Surrogate-model predictions

I4/mmm WSi2 (001)/Pnma AlO2H (100) junction by surrogate r2SCAN+rVV10 (remark: this method failed a lab check: work of separation) -> ideal work of separation (W_sep) 0.38 J/m²
Fm-3m K2O (111)/I4/mmm CaO2 (001) junction by surrogate r2SCAN+rVV10 -> ideal work of separation (W_sep) 0.43 J/m²
Li (110)/O-ended PtCoO2 (01−11) by surrogate r2SCAN+rVV10 (remark: this method has passed no lab check, and failed one on pairs that react) -> separation work 3.47 J/m²
P6_3/mmc La (0001)/I4/mmm NbPd3 (112) junction by surrogate r2SCAN+rVV10 -> ideal work of separation (W_sep) 3.08 J/m²
Pnnm Bi2O2S(110) on P4/nmm PrSF(001) by surrogate r2SCAN+rVV10 -> ideal work of separation (W_sep) 0.52 J/m²
Im-3m Mo (111)/Pnma Cd2GeAs4 (100) junction by surrogate r2SCAN+rVV10 (remark: this method failed a lab check: work of separation) -> ideal work of separation (W_sep) 2.89 J/m²
Ni (001)/MoN (0001) by surrogate r2SCAN+rVV10 (remark: this method has passed no lab check, and failed one on pairs that react) -> separation work 3.9 J/m²
Tl (0001)/CaTiO3 (100) by surrogate r2SCAN+rVV10 (remark: this method failed a lab check: a work of adhesion's change between two substrates) -> separation work 0.47 J/m²
Fdd2 TiP2S6 (100)/Pna2_1 CdP2 (100) junction by surrogate r2SCAN+rVV10 -> ideal work of separation (W_sep) 0.27 J/m²
Fm-3m Ir (100)/P4_132 Ta3Al2C (100) junction by surrogate r2SCAN+rVV10 -> ideal work of separation (W_sep) 5.8 J/m²
Im-3m Li (100)/Fm-3m CaS (100) junction by surrogate r2SCAN+rVV10 (remark: this method failed a lab check: work of separation) -> ideal work of separation (W_sep) 0.59 J/m²
Fm-3m NaBr (110)/R-3c Al2O3 (0001) junction by surrogate r2SCAN+rVV10 -> ideal work of separation (W_sep) 1.01 J/m²
Pm-3n V3Ge (111)/P2_13 PtAl (111) junction by surrogate r2SCAN+rVV10 -> ideal work of separation (W_sep) 4.81 J/m²
C2/m Pt3Si (110)/R-3m MgB9N (0001) junction by surrogate r2SCAN+rVV10 (remark: this method failed a lab check: work of separation) -> ideal work of separation (W_sep) 3.98 J/m²
Fm-3m Cu (100)/Pnma TiSi (001) junction by surrogate r2SCAN+rVV10 -> ideal work of separation (W_sep) 2.9 J/m²
Pnnm Pd2B (101)/P6_3/mmc Hf2S (10-10) junction by surrogate r2SCAN+rVV10 -> ideal work of separation (W_sep) 2.77 J/m²
Pm-3m LaPb3 (110)/P4/mbm Ta3B2 (100) junction by surrogate r2SCAN+rVV10 -> ideal work of separation (W_sep) 2.31 J/m²
Ni (001)/α-cristobalite-structured SiO2 (001) by surrogate r2SCAN+rVV10 (remark: this method failed a lab check: a work of adhesion's change between two substrates) -> separation work 2.14 J/m²
P63/mmc Nd(0001) on Pnma MoO3(100) by surrogate r2SCAN+rVV10 (remark: this method failed a lab check: work of separation) -> ideal work of separation (W_sep) 3.91 J/m²
Pm-3m ScPt (110)/I4/mmm WSi2 (110) junction by surrogate r2SCAN+rVV10 -> ideal work of separation (W_sep) 3.18 J/m²
Im-3m Fe (100)/F-43m CdSe (100) junction by surrogate r2SCAN+rVV10 (remark: this method failed a lab check: work of separation) -> ideal work of separation (W_sep) 1.63 J/m²
Pm-3m PrCd (111)/Fm-3m SrTe (100) junction by surrogate r2SCAN+rVV10 (remark: this method failed a lab check: work of separation) -> ideal work of separation (W_sep) 0.77 J/m²
P-43m Cu3TaSe4 (110)/P-3m1 Cs2PtC2 (10-10) junction by surrogate r2SCAN+rVV10 -> ideal work of separation (W_sep) 0.38 J/m²
P6_3/mmc GaSe (0001)/I4/mmm Rb2CaH4 (001) junction by surrogate r2SCAN+rVV10 -> ideal work of separation (W_sep) 0.21 J/m²
Pnma SrRuO3 (010)/P4/mmm NbRu (101) junction by surrogate r2SCAN+rVV10 -> ideal work of separation (W_sep) 4.67 J/m²
Fd-3m ZrMo2 (110)/R-3c LaAlO3 (11-20) junction by surrogate r2SCAN+rVV10 (remark: this method failed a lab check: work of separation) -> ideal work of separation (W_sep) 2.44 J/m²
Pa-3 CuS2(110) on Pca21 Bi2MoO6(100) by surrogate r2SCAN+rVV10 (remark: this method failed a lab check: work of separation) -> ideal work of separation (W_sep) 0.42 J/m²
P-6m2 ZrTe (10-10)/P6_3/mmc Mg (0001) junction by surrogate r2SCAN+rVV10 -> ideal work of separation (W_sep) 0.63 J/m²
F-43m ZrCoBi (110)/R3c BiAlO3 (11-20) junction by surrogate r2SCAN+rVV10 -> ideal work of separation (W_sep) 2.37 J/m²
P6_3/mmc Ru (10-10)/Pnma Ru2Si (010) junction by surrogate r2SCAN+rVV10 -> ideal work of separation (W_sep) 5.11 J/m²
Fm-3m ThN (100)/P6_3/mmc Ti3SiC2 (0001) junction by surrogate r2SCAN+rVV10 -> ideal work of separation (W_sep) 2.86 J/m²
Pa-3 PtP2 (100)/P-4m2 AlGaAs2 (001) [zincblende (100)] junction by surrogate r2SCAN+rVV10 -> ideal work of separation (W_sep) 1.51 J/m²